At the ML-r2SCAN shifted to the HSE06 gap level, orthorhombic ordered LiTa₀.₅Nb₀.₅O₃ in P2₁2₁2, no. 18 shows an index of refraction n for 589 nm light of 2.15.
According to ML-r2SCAN+rVV10 shifted to the HSE06 gap, cubic I6 K2 Na1 Y1 in Fm3̄m, no. 225 has an index of refraction n for 589 nm light of 1.92.
According to ML-r2SCAN+rVV10 shifted to the HSE06 gap, Rb2TeS2 in Cmc21 has an index of refraction n for 589 nm light of 2.74.
At the ML-r2SCAN shifted to the HSE06 gap level, AgGa11O17 in P-62c shows an index of refraction n for 589 nm light of 1.92.
According to ML-r2SCAN shifted to the HSE06 gap, tetragonal Ba1 Cl8 Mg2 Pb1 in I4/mmm, no. 139 has an index of refraction n for 589 nm light of 1.77.
According to an ML model of an independent-particle absorption spectrum (r2SCAN, shifted to HSE06's gap), orthorhombic K1 La1 S3 in Cmcm, no. 63 has an index of refraction n for 589 nm light of 2.30.
At the ML-r2SCAN shifted to the HSE06 gap level, orthorhombic B6 Br1 Na2 O10 Rb1 in Pnma, no. 62 shows an index of refraction n for 589 nm light of 1.59.
According to ML-r2SCAN+rVV10 shifted to the HSE06 gap, triclinic C₁₀H₉CuN₂O₈ in P1̄, no. 2 has an index of refraction n for 589 nm light of 1.81.
According to ML-r2SCAN shifted to the HSE06 gap, tetragonal Cl13 H4 P1 Sr2 in P4₃22, no. 95 has an index of refraction n for 589 nm light of 1.72.
At the ML-r2SCAN+rVV10 shifted to the HSE06 gap level, Si2As2O7 in P-3 shows an index of refraction n for 589 nm light of 1.73.
According to ML-r2SCAN+U+rVV10 shifted to the HSE06 gap, Cs2PbIrCl6 in I4/m has an index of refraction n for 589 nm light of 2.09.
According to ML-r2SCAN+rVV10 shifted to the HSE06 gap, C12H18ClIrP in P-1 has an index of refraction n for 589 nm light of 1.90.
According to ML-r2SCAN+U shifted to the HSE06 gap, triclinic Mn3 Ni2 O24 P6 Si1 in P1, no. 1 has an index of refraction n for 589 nm light of 2.00.
According to ML-r2SCAN+U shifted to the HSE06 gap, Li2MnRu(Te2O7)2 in Cc has an index of refraction n for 589 nm light of 2.27.
At the ML-r2SCAN shifted to the HSE06 gap with spin–orbit coupling level, monoclinic Po2 Ra2 Se2 Si1 in P2₁/m, no. 11 shows an index of refraction n for 589 nm light of 3.14.
At the ML-r2SCAN shifted to the HSE06 gap level, triclinic Ca5 Li8 O15 Pa2 Sr1 in P1̄, no. 2 shows an index of refraction n for 589 nm light of 1.82.